cubic Sr3S2F2 [I2_13] by ML-r²SCAN => effective mass of holes 2.91 mₑ
Be (0001)/zircon-type YVO4 (100) by ML-r²SCAN+rVV10 with HSE06 band edges => n-type SBH 0.41 eV
hexagonal calcium oxide (CaO) [P6_3/mmc], (11-28)-oriented surface by ML-r²SCAN+rVV10 => surface energy per unit area 1.32 J/m²
Pm-3m PrMg(100) on Fm-3m Li2O(111) by ML-r²SCAN+rVV10 with HSE06 band edges (remark: this method failed a lab check; 4f levels left out) => n-type SBH 2.27 eV
orthorhombic gold thorium oxide AuTh2O4 [Fdd2] by ML-r²SCAN => estimated band-gap energy 0.33 eV
ScNiBi (110) contacted by NiAs (10-10) by ML-r²SCAN+rVV10 with HSE06 band edges (remark: this method failed a lab check) => n-type SBH 0.26 eV
tetragonal Ra2TiSi2O8 [P4bm] by ML-r²SCAN => ε_s 12.4
cubic magnesium cobalt oxide Mg6CoO8 [Fm-3m] by ML-r²SCAN+U => effective mass of electrons 2.46 mₑ
BAlN2 [I-42d], Al and B on each other's sites, charge: 0 by ML-r²SCAN => energy cost of swapping two nearby atoms 0.43 eV
monoclinic calcium tin sulfide Ca2SnS4 [Pc] by ML-r²SCAN+rVV10 (remark: without LO-TO splitting) => highest optical phonon frequency at Γ 377 cm-1
Rh (001)/B-terminated CuAl2-type Mo2B (001) by ML-r²SCAN+rVV10 (remark: this method failed a lab check) => interfacial cleavage energy 5.35 J/m²
AgAl4O6F [C2] by ML-r²SCAN => effective mass of electrons 0.51 mₑ
Mg4HfPd5 [C2221] by ML-r²SCAN => rigidity modulus 33.2 GPa
monoclinic lanthanum tantalate (LaTaO4) [P2/c] by ML-r²SCAN => electronic contribution to the dielectric constant 4.34
InGaAs (In content 50%)/Hg0.25Mg0.75S0.875Te0.125 interface, (001) orientation, at the in-plane lattice constant of InP by ML-HSE06 + SOC (remark: this method failed a lab check) => CBO (Hg0.25Mg0.75S0.875Te0.125 − In0.5Ga0.5As) 0.43 eV
(001) tetragonal intermetallic PdSn3 surface [P-4m2] by ML-r²SCAN => workfunction 4.37 eV
Re(0001) on BaSO4(001) (baryte structure) by ML-r²SCAN+rVV10 with HSE06 band edges => n-type SBH 3.84 eV
(110) tetragonal copper magnesium calcium sulfide Cu2MgCaS4 surface [I-42m] by ML-RPBE => O adsorption energy (RPBE) 1.28 eV
hexagonal aluminum telluride (Al2Te3) [P6_1], (10-10)-oriented surface by ML-r²SCAN+rVV10 => ionization potential (IP) 5.51 eV
monoclinic Eu2Ge2Se5 [P2_1/c] by ML-r²SCAN+rVV10 => mean κ_lat at 300 K with no phonon–isotope scattering (r2SCAN phonon BTE) 0.94 W/mK
triclinic Li3FeGe2N6 [P-1] by ML-r²SCAN => effective mass of electrons 4.9 mₑ
Nb5Si3 in contact with ZnS (110) by ML-r²SCAN => γ_int 1.13 J/m²
monoclinic cesium potassium samarium fluoride CsKSmF5 [Pc] by ML-GW (G0W0@r²SCAN) (remark: 4f levels left out) => estimated band-gap energy 10.67 eV
hexagonal InAlCO [P6_3mc], O vacancy, in the growth limit that most favours this defect by ML-r²SCAN with HSE06 band edges (remark: further charges may be stable) => formation energy with the Fermi level at midgap 1.09 eV